1. Sr3P4 (Fdd2), Se on P's site: ML-hybrid DFT (HSE06) (remark: further charges may be stable) (0/-1) acceptor level above the valence band 0.96 eV
2. tetragonal BeZnSi2P4 (I-4), C_P: ML-r2SCAN with HSE06 band edges (remark: further charges may be stable) (0/-1) acceptor level above the valence band 0.06 eV
3. tetragonal ordered In0.5Ga0.25Al0.25P (I-42m), Va_Al: ML-hybrid DFT (HSE06) (remark: further charges may be stable) (0/-1) acceptor level above the valence band 1.16 eV
4. monoclinic hafnium dioxide (P2_1/c), Cr_Hf: ML-hybrid DFT (HSE06) (remark: further charges may be stable) (0/-1) acceptor level above the valence band 1.55 eV
5. monoclinic Ca3Rb2O4 (C2/c), Rb_O: ML-hybrid DFT (HSE06) (remark: further charges may be stable) (0/-1) acceptor level above the valence band 3.95 eV
6. wurtzstannite AZTS, Va_Zn: ML-r2SCAN with HSE06 band edges (remark: further charges may be stable) (0/-1) acceptor level above the valence band 0.44 eV
7. orthorhombic Rb2ZnH4 (Pnma), W_Zn: ML-hybrid DFT (HSE06) (remark: further charges may be stable) (0/-1) acceptor level above the valence band 4.49 eV
8. LaPS4 (I41/acd), N on S's site: ML-r2SCAN+rVV10 with HSE06 band edges (remark: further charges may be stable) (0/-1) acceptor level above the valence band 0.92 eV
9. triclinic CsPH2Cl8 (P-1), Va_Cs: ML-hybrid DFT (HSE06) (remark: further charges may be stable) (0/-1) acceptor level above the valence band 0.90 eV
10. Rb2Pd3S4 (Fddd), N on S's site: ML-r2SCAN with HSE06 band edges (remark: further charges may be stable) (0/-1) acceptor level above the valence band 1.41 eV
11. monoclinic Rb2SnTe4 (P2_1/c), Va_Rb: ML-hybrid DFT (HSE06) (remark: further charges may be stable) (0/-1) acceptor level above the valence band 0.37 eV
12. orthorhombic Sr2BeSb2 (Ibam), K_Sr: ML-hybrid DFT (HSE06) (remark: further charges may be stable) (0/-1) acceptor level above the valence band 0.01 eV
13. cubic trizirconium tetranitride (I-43d), Nb_Zr: ML-hybrid DFT (HSE06) (remark: further charges may be stable) (0/-1) acceptor level above the valence band 1.79 eV
14. Ag2MgGeTe4 (I-42m), Li on Mg's site: ML-hybrid DFT (HSE06) (remark: further charges may be stable) (0/-1) acceptor level above the valence band 0.05 eV
15. tetragonal ordered In0.5Al0.5P (I-42d), Sn_In: ML-DD-RSH-CAM (remark: further charges may be stable) (0/-1) acceptor level above the valence band 2.37 eV
16. trigonal YBiAsI3 (P3), Va_I: ML-r2SCAN+rVV10 with HSE06 band edges (remark: further charges may be stable) (0/-1) acceptor level above the valence band 0.99 eV
17. ZnV2O6 (Pbcn), Li on Zn's site: ML-hybrid DFT (HSE06) (remark: further charges may be stable) (0/-1) acceptor level above the valence band 0.60 eV
18. cubic elemental nitrogen (Fd-3m), Va_N: ML-r2SCAN with HSE06 band edges (remark: further charges may be stable) (0/-1) acceptor level above the valence band 4.27 eV
19. C18Br6F6Cl2O4 (P21/c), F vacancy: ML-DD-RSH-CAM (remark: further charges may be stable) (0/-1) acceptor level above the valence band 3.24 eV
20. tetragonal ordered BeTe0.75Se0.25 (P-4m2), Hf_Be: ML-hybrid DFT (HSE06) (remark: further charges may be stable) (0/-1) acceptor level above the valence band 2.47 eV
21. monoclinic ordered CuIn0.5Ga0.5TeSe (C2), Va_Cu: ML-r2SCAN+rVV10 with HSE06 band edges (remark: further charges may be stable) (0/-1) acceptor level above the valence band 0.02 eV
22. Ca3WO6 (R-3), interstitial H: ML-hybrid DFT (HSE06) (remark: further charges may be stable) (0/-1) acceptor level above the valence band 4.37 eV
23. cubic aluminium nitride (Fm-3m), Si_N: ML-r2SCAN with HSE06 band edges (remark: further charges may be stable) (0/-1) acceptor level above the valence band 2.48 eV
24. Sr3Al2As4 (C2/c), La on Al's site: ML-r2SCAN+rVV10 with HSE06 band edges (remark: further charges may be stable) (0/-1) acceptor level above the valence band 1.74 eV
25. triclinic HfThMo4O16 (P-1), Mo_Hf: ML-hybrid DFT (HSE06) (remark: further charges may be stable) (0/-1) acceptor level above the valence band 3.51 eV
26. BaSr6Si3Sb2O16 (I-4), O vacancy: ML-r2SCAN with HSE06 band edges (remark: further charges may be stable) (0/-1) acceptor level above the valence band 3.96 eV
27. Na2Mn3Cl8 (R-3m), S on Cl's site: ML-DD-RSH-CAM (remark: further charges may be stable) (0/-1) acceptor level above the valence band 3.27 eV
28. monoclinic zinc aluminum sulfide (Cm), Va_Zn: ML-DD-RSH-CAM (remark: further charges may be stable) (0/-1) acceptor level above the valence band 1.01 eV
29. orthorhombic Fr2SnAs2 (Ibam), Va_Fr: ML-r2SCAN+rVV10 with HSE06 band edges (remark: further charges may be stable) (0/-1) acceptor level above the valence band 0.18 eV
30. triclinic Ca6B5P2N6F15 (P1), Si_B: ML-r2SCAN with HSE06 band edges (remark: further charges may be stable) (0/-1) acceptor level above the valence band 3.00 eV
31. orthorhombic BaYCuSe3 (Cmcm), Cu_Y: ML-hybrid DFT (HSE06) (remark: further charges may be stable) (0/-1) acceptor level above the valence band 0.08 eV
32. monoclinic Cs6K2Li9Ga4Ag3S16 (P2_1/c), Ga_Cs: ML-hybrid DFT (HSE06) (remark: further charges may be stable) (0/-1) acceptor level above the valence band 2.57 eV